Machine-learning estimates, not calculations

Calculations on the B-on-Al substitution next to a vacancy left by a missing O atom in α-Al2O3 with ML-predicted HSE06 (remark: shallow levels aren't counted) yield a transition level for +1/0 relative to the VBM of 4.42 eV.

With ML-estimated HSE06, we obtain for a complex of Mg substituting for Al and substitutional Mn on the Al sublattice in wurtzite AlN (P63mc) (remark: shallow levels aren't counted) a ε(0/-1) above the valence band maximum of 1.84 eV.

Calculations on Sr on Hf's site next to W on Hf's site in HfO2 (Pca21) with ML-predicted HSE06 (remark: shallow levels aren't counted) yield a thermodynamic charge transition level (+2/0) from the valence band of 0.87 eV.

With surrogate HSE06, we obtain for S substituting for N and the Li-on-B substitution side by side in cubic BN (remark: shallow levels aren't counted) a ε(+1/0) referenced to the valence band edge of 0.82 eV.

With ML-predicted HSE06, we obtain for substitutional platinum on the silicon sublattice paired with an extra, interstitial cobalt atom in silicon (remark: shallow levels aren't counted) a position of the +1/0 level above the VBM of 0.48 eV.

With ML-predicted HSE06, we obtain for P on the Si sublattice adjacent to Ag at a site normally held by C in 4H-SiC (P63mc) (remark: shallow levels aren't counted) a +2/+1 level relative to the VBM of 0.29 eV.

With ML-HSE06, we obtain for a complex of substitutional Al on the Si sublattice and interstitial N in α-quartz SiO2 (P3221) (remark: shallow levels aren't counted) a -1/-2 thermodynamic level (from VBM) of 5.25 eV.

Calculations on a Ga_Hf substitution paired with Si substituting for Zr in HfZrO4 (Pc) (an ordered alloy) with surrogate HSE06 (remark: shallow levels aren't counted) yield a ε(+1/0) referenced to the valence band edge of 0.8 eV.

Calculations on Cl at a site normally held by O and one C atom in place of a host Be atom side by side in wurtzite BeO with surrogate HSE06 (remark: shallow levels aren't counted) yield a ε(+3/+1) referenced to the valence band edge of 4.12 eV.

Calculations on a nearest-neighbor pair of a K interstitial and a Ga atom occupying a Si site in β-Si3N4 with surrogate HSE06 (remark: shallow levels aren't counted) yield a thermodynamic charge transition level (+1/0) from the valence band of 0.07 eV.

Calculations on a complex of substitutional La on the Si site and the Sc_Si substitutional defect at nearest-neighbour separation in orthorhombic Si2N2O with ML-HSE06 (remark: shallow levels aren't counted) yield a (+2/+1) level measured from the valence band maximum of 0.03 eV.

With ML-HSE06, we obtain for one B atom in place of a host La atom and one Ta atom in place of a host Al atom on neighbouring sites in rhombohedral LaAlO3 (R-3c) (remark: shallow levels aren't counted) a ε(+4/+3) − E_V of 0.05 eV.